Estimates, from a fitted model

ML-estimated work function Φ [electron volts]
RbP2Ru2: 1.39
LaTeCI4Br: 4.86
Al5Si3 (aluminum silicide): 4.34
Ba-Sr compound Ba0.5Sr0.5: 2.47
GaSiTe: 4.83
Ag0.97Ge0.03 (silver germanide) (P63/mmc): 4.39
Au-Pd compound Au0.9Pd0.1: 5.12
Cl3O: 5.55
ZnNi2Te4Ge: 5.01
BaZnTeF (P4/nmm): 4.18
Rb2Mn4SbAs4: 2.46
EuPd2B1.5Ge0.5: 3.53
Ca2.9Sr0.1PbO: 3.17
Gd2V4Fe2GeS14: 5.01
LuSBr: 4.86
CsLaMgO3 (cesium lanthanum magnesium oxide): 2.91
H6GeCNBr3: 4.78
H6SnNCF3: 4.92
Sn-Mo compound Sn4Mo3: 4.56
SnPbO2 (tin lead oxide): 4.80
Co0.81Al2.19O4: 4.78
K2PdI6 (potassium palladium iodide): 5.03
BaVSeF: 3.21